Surrogate-model predictions

According to surrogate HSE06 hybrid DFT, the carbon–nitrogen complex (C_{i}–N_{i}) in hafnon (hafnium silicate) has a complex binding energy for C_{i}^{+} + N_{i}^{-} -> (C_{i}-N_{i})^{0} (> 0 is attractive) of 2.79 eV.
At the estimated HSE06 hybrid DFT level, the yttrium–zinc complex (Y_{Si}–Zn_{Si}) in α-quartz silica shows a complex binding energy for Y_{Si}^{+} + Zn_{Si}^{0} -> (Y_{Si}-Zn_{Si})^{+} (> 0 is attractive) of 2.31 eV.
At the surrogate HSE06 hybrid DFT level, N on Ge's site next to Ru on Si's site in zinc-blende SiGe (F-43m) (an ordered alloy) shows a complex binding energy for N_{Ge}^{0} + Ru_{Si}^{0} -> (N_{Ge}-Ru_{Si})^{0} (> 0 is attractive) of 1.23 eV.
At the estimated HSE06 hybrid DFT level, S on C's site next to Sn on Si's site in 4H-SiC (P63mc) shows a complex binding energy for S_{C}^{2+} + Sn_{Si}^{0} -> (S_{C}-Sn_{Si})^{2+} (> 0 is attractive) of -0.14 eV.
According to estimated HSE06 hybrid DFT, the vacancy–nickel complex (V_{In}–Ni_{i}) in zinc-blende indium phosphide has a complex binding energy for V_{In}^{0} + Ni_{i}^{0} -> (V_{In}-Ni_{i})^{0} (> 0 is attractive) of 1.79 eV.
According to ML-HSE06 hybrid DFT, O on Zr's site next to Sr on Zr's site in monoclinic ZrO2 (P21/c) has a complex binding energy for O_{Zr}^{0} + Sr_{Zr}^{2-} -> (O_{Zr}-Sr_{Zr})^{2-} (> 0 is attractive) of 1.1 eV.
According to estimated HSE06 hybrid DFT, the lutetium–antimony complex (Lu_{Si}–Sb_{Si}) in diamond cubic silicon has a complex binding energy for neutral defects (> 0 is attractive) of 1.27 eV.
According to ML-estimated HSE06 hybrid DFT, the beryllium–chlorine complex (Be_{Zn}–Cl_{O}) in wurtzite zinc oxide has a complex binding energy for Fermi level at the conduction band minimum (> 0 is attractive) of 0.41 eV.
According to estimated HSE06 hybrid DFT, the calcium–phosphorus complex (Ca_{W}–P_{S}) in 2H-tungsten disulfide (P6_3/mmc) has a complex binding energy for Ca_{W}^{0} + P_{S}^{0} + h⁺ -> (Ca_{W}-P_{S})^{+} (> 0 is attractive) of 1.04 eV.
At the ML-estimated HSE06 hybrid DFT level, the chlorine–hydrogen complex (Cl_{O}–H_{i}) in alpha-tin monoxide (P4/nmm) shows a complex binding energy for neutral defects (> 0 is attractive) of -0.11 eV.
At the ML-HSE06 hybrid DFT level, the lutetium–sodium complex (Lu_{Hf}–Na_{Hf}) in baddeleyite-type hafnium oxide shows a complex binding energy for Lu_{Hf}^{-} + Na_{Hf}^{-} -> (Lu_{Hf}-Na_{Hf})^{2-} (> 0 is attractive) of 0.16 eV.
At the ML-predicted HSE06 hybrid DFT level, the arsenic–gallium complex (As_{Al}–Ga_{Al}) in wurtzite aluminum nitride (P6_3mc) shows a complex binding energy for Fermi level at the conduction band minimum (> 0 is attractive) of 0.09 eV.
At the ML-estimated HSE06 hybrid DFT level, the phosphorus–tin complex (P_{Ga}–Sn_{Ga}) in zinc-blende gallium arsenide (F-43m) shows a complex binding energy for Fermi level at the conduction band minimum (> 0 is attractive) of 0.21 eV.
According to ML-estimated HSE06 hybrid DFT, the iron–potassium complex (Fe_{La}–K_{i}) in A-lanthanum oxide has a complex binding energy for Fe_{La}^{+} + K_{i}^{+} -> (Fe_{La}-K_{i})^{2+} (> 0 is attractive) of 0.33 eV.
According to estimated HSE06 hybrid DFT, the sulfur–oxygen complex (S_{O}–O_{i}) in c-indium oxide has a complex binding energy for S_{O}^{4+} + O_{i}^{+} -> (S_{O}-O_{i})^{5+} (> 0 is attractive) of 2.06 eV.
At the ML-predicted HSE06 hybrid DFT level, Zn on Ga's site next to interstitial Cu in beta-Ga2O3 (C2/m) shows a complex binding energy for Zn_{Ga}^{-} + Cu_{i}^{2+} -> (Zn_{Ga}-Cu_{i})^{+} (> 0 is attractive) of 1.23 eV.